ML estimates for possibly hypothetical materials:

ML-r2SCAN with HSE06's shift run on a-Ti20As31Te18Se31 (remark: a learned potential made the glass; this method failed a lab check) finished: predicted Tauc gap = 1.2 eV
ML-r2SCAN+rVV10 with HSE06 band edges run on Mg2PN3 (100) grown on tetragonal GeO2 (100) finished: valence offset (film less substrate) = 3.2 eV
ML-RPBE run on B1 Cu1 Nb2 Se2 (10-15) surface in P3m1 finished: adsorption energy of H by RPBE = -0.5 eV
ML-HSEsol run on Ag2 Nd1 S3 Tl1 in Pnma (remark: without LO-TO splitting) finished: highest zone-center phonon frequency = 315 cm⁻¹
an ML model of a learned potential run on a-Al0.9Ti0.1O1.329N0.148 finished: density = 3.1 g/cm³
ML-r2SCAN+rVV10 run on Cs4 Ga2 Si3 Te13 Zn2 in Cmmm finished: formation energy = -0.6 eV per atom
ML-r2SCAN with hybrid band edges run on a-Al0.5Sr0.5O0.91N0.23/ML MoS2 insulator-semiconductor interface (remark: a learned potential made the glass; this method failed a lab check) finished: electron barrier = 2.7 eV
ML-HSE06 with spin–orbit coupling run on In0.5625Al0.3125Ga0.125Sb/In0.6875Al0.3125As interface on In0.5625Ga0.4375Sb(001) (remark: this method failed a lab check) finished: hole barrier from the first layer into the second = 0.3 eV
ML-r2SCAN+rVV10 with HSE06 band edges run on monolayer SnS on Pb(111) (remark: this method failed a lab check) finished: electron barrier = 0.8 eV
ML-DFT (r2SCAN) run on Cs1 Cu3 Se2 in C2/m finished: electronic permittivity by r2SCAN = 7.9
ML-DFT (r2SCAN) run on ordered Rb0.5Li0.5PuS2 in Cmcm finished: bulk modulus = 44 GPa
ML-r2SCAN+rVV10 with HSE06 band edges run on P63/mmc Hf(0001) on Fm-3m CdO(100) (remark: this method failed a lab check) finished: electron barrier = -1.1 eV
ML-r2SCAN+rVV10 run on corundum-structured Al2O3 (0001)/Pt3Sn (111) interface (remark: this method failed a lab check) finished: work of separation = 1.2 J/m²
an ML model of a dielectric-dependent hybrid with spin–orbit coupling run on β-In0.25Ga1.75O3/β-Al0.25In0.5Ga1.25O3 interface on β-Al1.5In0.5O3(010) (remark: this method failed a lab check) finished: electron barrier from the first layer into the second = -0.1 eV
ML-DFT (r2SCAN) run on Na2Pb(OH)6 in R-3, (0001) surface finished: ionization potential = 5.8 eV
ML-DFT (r2SCAN) run on W5Si3 on Si(001), with segregated Sc finished: interface energy = 1.1 J/m²
ML-RPBE run on Ni3 Sn4 (10-14) surface in R-3m finished: adsorption energy of H by RPBE = 0.0 eV
ML-r2SCAN+rVV10 run on Be(0001) on Si-ended RuSi(111) (caesium chloride structure) (remark: this method failed a lab check) finished: work of separation = 2.7 J/m²
ML-r2SCAN with HSE06 band edges run on Cu6 Nb1 Pa1 Te8 in F-43m, tellurium vacancy, growth conditions giving the lowest defect formation energy (remark: further charges may be stable) finished: formation energy with Fermi level in mid gap = 3.2 eV
ML-DFT (r2SCAN) run on Cr2 Ir4 O11 in P21 finished: shear modulus = 123 GPa
ML-r2SCAN+rVV10 run on Pt(001) on V-ended V2AlC(0001) (211 MAX structure) (remark: this method failed a lab check) finished: work of separation = 6.3 J/m²
ML-r2SCAN+D3 run on a-Si12As20Sb24Te29Se15 (remark: a learned potential made the glass) finished: predicted gap without tail states = 1.2 eV
ML-DFT (r2SCAN) run on La1 O4 Sr3 (001) surface in C2/m finished: surface energy = 0.6 J/m²
ML-r2SCAN+rVV10 run on H32 N6 O28 in P-1 finished: mean electron effective mass = 23 electron masses
ML-r2SCAN+rVV10 run on C4H14PbN2O10P2 in P21 finished: hole mass = 3 m_e
ML-r2SCAN+rVV10 run on film of AgI (110) on Ge (111) (remark: this method failed a lab check) finished: work of separation = 0.9 J/m²
ML-hybrid DFT (HSE06) run on Ag1 Au1 K2 Se6 Th2 in P21/m finished: electronic permittivity = 5.9
ML-DFT (r2SCAN) run on Ga8 Ir1 Pt2 in C2/m finished: plasma frequency = 4.6 eV
ML-r2SCAN+U run on Ce1 Cu2 O4 Sr1 in P2/m, T = 300 K finished: isotopically pure lattice thermal conductivity = 8 W/(m K)
ML-DFT (r2SCAN) run on Co2 Hf3 In1 in P4/mmm finished: formation energy = -0.3 eV per atom
ML-DFT (r2SCAN) run on largely disordered Tl3Hf/a-HfSiO4 (remark: a learned potential made the glass; this method failed a lab check) finished: effective work function = 3.9 eV
ML-DFT (r2SCAN) run on Mo2 Pt2 Sr1 in P4/nmm finished: resistivity at 300 K = 47 μΩ cm